Machine-learning estimates, not calculations

| formula | theory | remark | work of separation [J/m2] |
|---|---|---|---|
| P4/nmm AgLaOS(001) on R-3m CuInO2(11-20) | ML-r2SCAN+rVV10 | - | 1.2 |
| NbP(001) (I4$_{1}$md) deposited on CoAl(110) (Pm$\bar{3}$m) | ML-r2SCAN+rVV10 | - | 4.2 |
| Ta$_{2}$N(10$\bar{1}$0) (P$\bar{3}$1m) deposited on MgTiO$_{3}$(01$\bar{1}$2) (R$\bar{3}$) | ML-r2SCAN+rVV10 | this method failed a lab check: work of separation | 3 |
| SrHg(110) (Pm$\bar{3}$m) deposited on BaF$_{2}$(111) (Fm$\bar{3}$m) | ML-r2SCAN+rVV10 | this method failed a lab check: work of separation | 0.6 |
| Pt(111) (Fm$\bar{3}$m) deposited on Ca$_{3}$SnO(100) (Pm$\bar{3}$m) | ML-r2SCAN+rVV10 | this method failed a lab check: work of separation | 1.8 |
| C2/m In2Si2O7(110) on Pnma AlO2H(100) | ML-r2SCAN+rVV10 | - | 0.7 |
| RbNdO$_{2}$(0001) (R$\bar{3}$m) deposited on Sc$_{2}$S$_{3}$(001) (Fddd) | ML-r2SCAN+rVV10 | - | 0.4 |
| Fm-3m HoS(100) on P6/mmm HfB2(11-20) | ML-r2SCAN+rVV10 | - | 2.1 |
| AlB$_{2}$(10$\bar{1}$2) (P6/mmm) deposited on Mo$_{2}$N(001) (I4$_{1}$/amd) | ML-r2SCAN+rVV10 | - | 3.4 |
| P21/m ZrSe3(101) on Pnma CuSbS2(001) | ML-r2SCAN+rVV10 | - | 0.4 |
| NbC(100) (Fm$\bar{3}$m) deposited on Y$_{6}$WO$_{12}$(01$\bar{1}$2) (R$\bar{3}$) | ML-r2SCAN+rVV10 | this method failed a lab check: work of separation | 1.2 |
| I4/mcm Fe2B(001) on P41212 SiO2(001) | ML-r2SCAN+rVV10 | this method failed a lab check: work of separation | 2.5 |
| Pnma Cr3C2(001) on F-43m LiAlSi(110) | ML-r2SCAN+rVV10 | this method failed a lab check: work of separation | 2.8 |
| Nb$_{3}$Te(100) (Pm$\bar{3}$n) deposited on ZrSi(010) (Cmcm) | ML-r2SCAN+rVV10 | - | 3.1 |
| P63/mmc WS2(0001) on I-42d AgAlTe2(103) | ML-r2SCAN+rVV10 | - | 0.2 |
| NdCd(110) (Pm$\bar{3}$m) deposited on Ni$_{2}$Si(100) (Pnma) | ML-r2SCAN+rVV10 | - | 3.1 |
| P63/mmc ZrNi3(10-10) on Fm-3m Pd(100) | ML-r2SCAN+rVV10 | - | 4.2 |
| NiAs(10$\bar{1}$1) (P6$_{3}$/mmc) deposited on YCuO$_{2}$(10$\bar{1}$0) (P6$_{3}$/mmc) | ML-r2SCAN+rVV10 | this method failed a lab check: work of separation | 1.1 |
| film of Sr(111) on Ta$_{2}$C(0001) | ML-r2SCAN+rVV10 | this method has passed no lab check, and failed one on pairs that react | 2 |
| WTe$_{2}$(001) (Pmn2$_{1}$) deposited on YVO$_{4}$(110) (I4$_{1}$/amd) | ML-r2SCAN+rVV10 | this method failed a lab check: work of separation | 0.3 |
| P63/mmc Be(0001) on Fm-3m Pt(110) | ML-r2SCAN+rVV10 | - | 5 |
| ScRh$_{3}$(100) (Pm$\bar{3}$m) deposited on Si(110) (Fd$\bar{3}$m) | ML-r2SCAN+rVV10 | this method failed a lab check: work of separation | 5.5 |
| film of Ga(010) on MoO$_{2}$(100) | ML-r2SCAN+rVV10 | this method has passed no lab check, and failed one on pairs that react | 1.4 |
| TaC(100) (Fm$\bar{3}$m) deposited on RbSmSe$_{2}$(10$\bar{1}$4) (R$\bar{3}$m) | ML-r2SCAN+rVV10 | this method failed a lab check: work of separation | 0.8 |